Estimates, from a fitted model

ML-estimated ΔH_f [eV/atom]:
LiIn2Se2Br2Cl: -1.07
sphalerite-type CuF: -1.19
Hf4 Sn1 (P6₃/mmc, #194): -0.34
LiFe2Br4Cl: -1.11
P63/mmc Fe1.023P0.8Sb0.2: -0.43
Bi1 Os1: 0.38
Cd1 Zn2 (P6₃/mmc, #194): -0.01
As1 N1 O1: -0.47
Bi₂Se₁.₈₇Te₁.₁₃: -0.24
Ag1 Na1 S2: -0.58
Hf1 Li2 O3: -3.09
IF: -0.87
Co2 S3: -0.53
Cl6 Cs2 La1 Rb1: -2.45
Cu2 I1 Nb1: -0.20
Eu1 O6 Sr2 Ta1: -3.43
Ag2 Co1 O5 S1: -1.12
Co1 N3 Sr2 Y1: -1.03
ClLa3O4: -3.68
Br3 Pd1: -0.39
Cl6 La1 Ru1: -1.68
La1 Pb1 Sn5 Ti6: -0.51
O9 Sc4 Sr3 (R3̄m, #166): -3.64
Ca₀.₇Sr₀.₃F₂: -4.23
Ge1 Ni2: -0.31
Ca1 F12 Sb2: -2.74
Fe2Ir: -0.09
RbPb2Cl5: -1.50
OsBr4: -0.31
F4 K1 Tb1: -4.01
Cd1 Hf2 Te5: -0.82
Eu6 O11 S2 Sn2: -2.85